Machine-learning estimates, not calculations

Formula, Space group, System, Method, Result
HfZrO4, Pc, "Zr at a Hf site next to an O interstitial, an ordered alloy", ML-HSE06, binding energy of the 0 complex 0.13 eV
monoclinic ZrO2, -, In_Zr-Te_O pair, ML-predicted HSE06, binding energy (positive if they attract) (between neutral defects) 2.04 eV
β-Ga2O3, -, substitutional Li on the Ga site with the Mo_Ga substitutional defect as its nearest neighbour, ML-predicted HSE06, Fermi-level-dependent binding energy at the host's own trapped hole's level -0.25 eV
wurtzite GaN, -, nearest-neighbour configuration of an extra Ga atom between lattice sites and Na at an interstitial site, ML-HSE06, association energy for Ga_i(+3) + Na_i(+1) → Ga_i–Na_i(+4) -1.04 eV
θ-Al2O3, -, Ag replacing an Al atom paired with Nb substituting for Al, surrogate HSE06, binding energy (positive if they attract) (Fermi level at mid-gap) 2.14 eV
4H-SiC, P63mc, complex of Te occupying one Si site and P substituting for Si at nearest-neighbour separation, ML-predicted HSE06, binding energy when E_F lies at the conduction band's bottom 0.42 eV
monoclinic HfO2, P21/c, complex of a single Be interstitial and Cu at a site normally held by Hf at nearest-neighbour separation, surrogate HSE06, stabilization energy of the pair in Cu_Hf(-1) + Be_i(+2) → Cu_Hf–Be_i(+1) 1.57 eV
bixbyite In2O3, -, extra Fe atom between lattice sites adjacent to substitutional Y on the In site, estimated HSE06, neutral binding energy 0.1 eV
diamond-cubic Ge, -, Ni atom occupying a Ge site paired with a Zn atom occupying a Ge site, ML-predicted HSE06, complex binding energy for total charge -2 0.25 eV
orthorhombic Si2N2O, -, Ge in place of one Si atom next to a Ta_Si substitution, ML-predicted HSE06, neutral-state association energy 0.2 eV